Ta0.9Sc0.1O2.4 on silicon was studied in ML-r2SCAN with hybrid band edges (remark: a learned potential made the glass; this method failed a lab check), where its ΔEc (Ta0.9Sc0.1O2.4 minus Si) equals 0.67 eV.

Within ML-r2SCAN with hybrid band edges, Al0.5Si0.5N1.17 on silicon (remark: a learned potential made the glass; this method failed a lab check) is found to have a ΔEc (Al0.5Si0.5N1.17 minus Si) of 1.26 eV.

Within ML-r2SCAN with hybrid band edges, amorphous HoN on GaN (remark: a learned potential made the glass; this method failed a lab check; 4f levels left out) is found to have a ΔEc (HoN minus GaN) of 0.15 eV.

Within ML-r2SCAN with hybrid band edges, amorphous Hf0.9Ca0.1O1.9 on 3C-SiC (remark: a learned potential made the glass; this method failed a lab check) is found to have a ΔEc (Hf0.9Ca0.1O1.9 minus 3C-SiC) of 2.59 eV.

Hf0.9Tb0.1O1.95 on 4H-SiC was studied in ML-r2SCAN with hybrid band edges (remark: a learned potential made the glass; this method failed a lab check; 4f levels left out), where its ΔEc (Hf0.9Tb0.1O1.95 minus 4H-SiC) equals 0.81 eV.

amorphous Hf0.7Al0.3O1.85 on AlGaAs2 was studied in ML-r2SCAN with hybrid band edges (remark: a learned potential made the glass; this method failed a lab check), where its ΔEc (Hf0.7Al0.3O1.85 minus AlGaAs2) equals 1.47 eV.

amorphous NBO4 on GaN was studied in ML-r2SCAN with hybrid band edges (remark: a learned potential made the glass; this method failed a lab check), where its ΔEc (NBO4 minus GaN) equals 2.78 eV.

Within ML-r2SCAN with hybrid band edges, Er0.7Al0.3O0.91N0.39 on gallium nitride (remark: a learned potential made the glass; this method failed a lab check; 4f levels left out) is found to have a ΔEc (Er0.7Al0.3O0.91N0.39 minus GaN) of 1.18 eV.